Machine-learning estimates, not calculations

With ML-predicted HSE06, we obtain for a complex of Ba on the Si site and P at a Si site in SiGe, ordered as zinc blende (the real alloy is random) a charge-conserving binding energy for Ba_Si(-2) + P_Si(+1) → Ba_Si–P_Si(-1) of 0.75 eV.
Calculations on mobile interstitial Ag [+2] in La2O3 (P-3m1) (hexagonal) with ML-estimated r2SCAN yield a migration enthalpy of 1.14 eV.